| Compound | Symmetry | Case | Method | Remark | Result |
|---|---|---|---|---|---|
| amorphous Si<sub>0.97</sub>Y<sub>0.03</sub>O<sub>1.985</sub> | - | - | ML-DFT (r2SCAN) | a learned potential made the glass | per-atom formation energy -2.94 eV/atom |
| orthorhombic Bi<sub>2</sub>TeO<sub>5</sub>(100)/rhombohedral Al<sub>4</sub>C<sub>3</sub>(0001) heterointerface | - | - | ML-r2SCAN+rVV10 with HSE06 band edges | - | ΔE<sub>v</sub> (Bi<sub>2</sub>TeO<sub>5</sub> relative to Al<sub>4</sub>C<sub>3</sub>) -1.98 eV |
| cubic Ge1 Ir8 Si1 Sr1 Y1 | F-43m, #216 | - | ML-hybrid DFT (HSE06) | - | predicted band-gap energy 0.00 eV |
| tetragonal Ba2 Ga1 In4 Mg3 | P-4m2, #115 | - | ML-DFT (r2SCAN) | - | bare plasma frequency ω<sub>pl</sub> 4.08 eV |
| tetragonal Ca1 S2 Sc3 Se2 | P4/mmm, #123 | (111) slab | ML-rev-vdW-DF2 | - | γ<sub>surf</sub> 0.66 J/m^2 |
| Mo4Ge3Si | R3 | (10-10) surface | ML-DFT-PBEsol | - | γ<sub>surf</sub> 2.01 J/m^2 |
| RhCuSi | P4/nmm | - | ML-hybrid DFT (HSE06) | - | predicted band-gap energy 0.00 eV |
| tetragonal Au2 Ba1 O4 | I4<sub>1</sub>/a, #88 | Cl<sub>O</sub> defect | ML-hybrid DFT (HSE06) | further charges may be stable | (0/+) donor level above the valence band 2.30 eV |
| crystalline Au<sub>3</sub>Ni/a-HfO<sub>2</sub> gate stack | - | - | ML-DFT (r2SCAN) | a learned potential made the glass | ideal work of separation with unrelaxed surfaces 0.84 J/m^2 |
| tetragonal Bi<sub>2</sub>OS<sub>2</sub>(001) covered by γ′-Cu<sub>3</sub>Al(001) | - | - | ML-r2SCAN+rVV10 with HSE06 band edges | this method failed a lab check | Schottky barrier to the conduction band -0.39 eV |
| orthorhombic Fe4 Pd11 Te2 Zn2 | Amm2, #38 | (051) slab | ML-RPBE | - | H adsorption energy (RPBE) -0.31 eV |
| Au3VO4 | P-3m1 | - | ML-DFT (r2SCAN) | - | high-frequency dielectric constant ε<sub>∞</sub> 7.38 |
| amorphous Sb<sub>19</sub>Se<sub>30</sub>Te<sub>51</sub> | - | - | ML-hybrid DFT (HSE06) | a learned potential made the glass | predicted bandgap energy with band tails omitted 1.22 eV |
| TaN(10-10) [P-6m2] on top of rhombohedral Al<sub>6</sub>Ge<sub>5</sub>(11-20) | - | - | ML-r2SCAN+rVV10 | this method failed a lab check | interfacial work of separation 1.57 J/m^2 |
| tetragonal Nd3 Pr1 | I4/mmm, #139 | - | ML-DFT (r2SCAN) | - | ΔE<sub>f</sub> 0.04 eV/atom |
| amorphous B<sub>29</sub>N<sub>13</sub>Zr<sub>58</sub> | - | - | ML-DFT (r2SCAN) | a learned potential made the glass | mass density 6.13 g/cm³ |
| tetragonal KAgO(101) covered by hexagonal Pr(0001) | - | - | ML-r2SCAN+rVV10 with HSE06 band edges | this method failed a lab check; 4f levels left out | Schottky barrier to the conduction band 0.29 eV |
| monoclinic ordered Al<sub>0.25</sub>Ga<sub>1.75</sub>Ge | P2/m, #10 | - | ML-DFT (r2SCAN) | - | bare plasma frequency ω<sub>pl</sub> 4.61 eV |
| orthorhombic O1 Si1 Sr3 | Pnma, #62 | Ga<sub>Si</sub> defect | ML-hybrid DFT (HSE06) | further charges may be stable | (0/+) donor level above the valence band 0.08 eV |
| orthorhombic Cu1 Er1 Ni4 | Cmmm, #65 | - | ML-DFT (r2SCAN) | 4f levels left out | predicted band-gap energy 0.00 eV |
| Ta2Pd3Se8 | Pbam | Pd on Ta's site | ML-r2SCAN with HSE06 band edges | further charges may be stable | (0/+) donor level above the valence band 0.43 eV |
| trigonal Ac4 C1 I1 Ir1 Te1 | P3m1, #156 | - | ML-hybrid DFT (HSE06) | - | predicted band-gap energy 0.00 eV |
| tetragonal O5 Te2 Y2 Zr2 | I4/mmm, #139 | - | ML-DFT (r2SCAN) | - | effective mass of holes 0.53 m₀ |
| orthorhombic B6 Nb2 Ti3 | Cmmm, #65 | (201) slab | ML-RPBE | - | H adsorption energy (RPBE) -0.93 eV |